Machine-learning estimates, not calculations

ML-r2SCAN+rVV10 gives hexagonal PdTe (10-10) on top of half-Heusler LiAlGe (110) (remark: this method failed a lab check: work of separation) a work of separation per unit area of 1.25 J/m².
ML-r2SCAN+rVV10 predicts that W(110) on YAlO3(100) (orthorhombic perovskite structure) (remark: this method failed a lab check: a work of adhesion's change between two substrates) has an interface separation energy of 1.85 J/m².
ML-r2SCAN+rVV10 gives Fd-3m TiW(100) [bcc (100)] on Fd-3m LaMg2(110) a work of separation per unit area of 2.34 J/m².
ML-r2SCAN+rVV10 gives Fm-3m Ca(111) on P4/mbm Nb3Si2(100) a work of separation per unit area of 2.01 J/m².
ML-r2SCAN+rVV10 predicts that Pm-3m Sr3SnO(110) on C2/m SrBi2O4(100) (remark: this method failed a lab check: work of separation) has a work of separation per unit area of 0.47 J/m².
ML-r2SCAN+rVV10 gives hexagonal Sr (10-11) on top of SiC (110) (F-43m) (remark: this method failed a lab check: work of separation) a work of separation per unit area of 2.09 J/m².
ML-r2SCAN+rVV10 gives orthorhombic Gd3GaO6 (110) on top of cubic Y2Ti2O7 (100) a work of separation per unit area of 1.42 J/m².
ML-r2SCAN+rVV10 gives I4/mcm Hf2Si(211) on R3m MoS2(0001) (remark: this method failed a lab check: work of separation) a work of separation per unit area of 1.17 J/m².
ML-r2SCAN+rVV10 predicts that tetragonal Ir3Si (101) on top of orthorhombic ZnSiN2 (100) (remark: this method failed a lab check: work of separation) has a work of separation per unit area of 2.7 J/m².
ML-r2SCAN+rVV10 predicts that tetragonal FePd (101) on top of C49 ZrSi2 (001) has a work of separation per unit area of 3.12 J/m².
ML-r2SCAN+rVV10 predicts that orthorhombic LaFeO3 (100) on top of rhombohedral RbSmO2 (10-14) has a work of separation per unit area of 0.95 J/m².
ML-r2SCAN+rVV10 predicts that cubic CsCl (100) on top of tetragonal Ga2AsP (001) [zincblende (100)] has a work of separation per unit area of 0.44 J/m².
ML-r2SCAN+rVV10 predicts that tetragonal CoPt (001) on top of orthorhombic RuB2 (110) has a work of separation per unit area of 4.48 J/m².
ML-r2SCAN+rVV10 predicts that tetragonal Rb2CaH4 (001) on top of antifluorite Na2Te (111) has a work of separation per unit area of 0.32 J/m².
ML-r2SCAN+rVV10 predicts that skutterudite IrAs3 (110) on top of orthorhombic Sc2Te3 (001) has a work of separation per unit area of 1.28 J/m².
ML-r2SCAN+rVV10 gives cubic ScAl3 (100) on top of fcc Ag (100) a work of separation per unit area of 2.62 J/m².
ML-r2SCAN+rVV10 predicts that La (111) on rock salt-structured TiC (110) (remark: this method has passed no lab check, and failed one on pairs that react) has an interface separation energy of 3.66 J/m².
ML-r2SCAN+rVV10 predicts that orthorhombic ZrTe5 (021) on top of orthorhombic Ta3N5 (001) (remark: this method failed a lab check: work of separation) has a work of separation per unit area of 0.55 J/m².
ML-r2SCAN+rVV10 gives cubic NbO (100) on top of fcc Au (111) a work of separation per unit area of 3.11 J/m².
ML-r2SCAN+rVV10 predicts that tetragonal ZrAl3 (001) on top of orthorhombic SrRuO3 (010) has a work of separation per unit area of 4.65 J/m².
ML-r2SCAN+rVV10 predicts that hexagonal Pt2B (0001) on top of orthorhombic Cu2SnTe3 (101) has a work of separation per unit area of 1.85 J/m².
ML-r2SCAN+rVV10 predicts that cubic TiIr3 (111) on top of tetragonal CuAl2 (110) has a work of separation per unit area of 4.93 J/m².
ML-r2SCAN+rVV10 predicts that rock-salt HoN (100) on top of monoclinic MgV2O6 (10-1) has a work of separation per unit area of 1.15 J/m².
ML-r2SCAN+rVV10 predicts that hexagonal TaS2 (0001) on top of pyrite-type PdAs2 (100) has a work of separation per unit area of 0.67 J/m².